A fitted model's guesses for known or invented materials (not first-principles results)

CaHgBi₂ (space group I4/mmm, no. 139)
functional: ML-r2SCAN+rVV10
heat of formation with spin-orbit effects included: -0.41 eV per atom

Y₂IrB₂ (space group Immm, no. 71)
functional: ML-r2SCAN
heat of formation with spin-orbit effects included: -0.66 eV per atom

ordered Sr₀.₅Ca₀.₅HfO₃ (space group Pmc2₁, no. 26)
functional: ML-r2SCAN
heat of formation with spin-orbit effects included: -3.64 eV per atom

Hf2Mn4P3 (space group P-62m)
functional: ML-r2SCAN
heat of formation with spin-orbit effects included: -0.85 eV per atom

CdSb₂S₄ (space group R3m, no. 160)
functional: ML-r2SCAN+rVV10
heat of formation with spin-orbit effects included: -0.34 eV per atom

ordered ScSb₀.₇₅As₀.₂₅ (space group Immm, no. 71)
functional: ML-r2SCAN+rVV10
heat of formation with spin-orbit effects included: -1.22 eV per atom

Cu₂WS₄ (space group P-42c, no. 112)
functional: ML-r2SCAN+rVV10
heat of formation with spin-orbit effects included: -0.50 eV per atom

NiRh2Pd (space group P4/mmm)
functional: ML-r2SCAN
heat of formation with spin-orbit effects included: 0.06 eV per atom

Hf₄SnAlN₂ (space group P-6m2, no. 187)
functional: ML-r2SCAN
heat of formation with spin-orbit effects included: -1.14 eV per atom

Y₅Pt₂In₄ (space group Pbam, no. 55)
functional: ML-r2SCAN
heat of formation with spin-orbit effects included: -0.92 eV per atom

ScCu₃ (space group P6₃/mmc, no. 194)
functional: ML-r2SCAN
heat of formation with spin-orbit effects included: -0.22 eV per atom

Ni₂Sb (space group P4/nmm, no. 129)
functional: ML-r2SCAN
heat of formation with spin-orbit effects included: -0.06 eV per atom

Sr9Sn3N2 (space group P-3m1)
functional: ML-r2SCAN
heat of formation with spin-orbit effects included: -0.79 eV per atom

CoTaSe₄ (space group Pmn2₁, no. 31)
functional: ML-r2SCAN+rVV10
heat of formation with spin-orbit effects included: -0.66 eV per atom

La5NiGa2 (space group Immm)
functional: ML-r2SCAN
heat of formation with spin-orbit effects included: -0.40 eV per atom

YIr₂P₂ (space group P4/nmm, no. 129)
functional: ML-r2SCAN
heat of formation with spin-orbit effects included: -1.09 eV per atom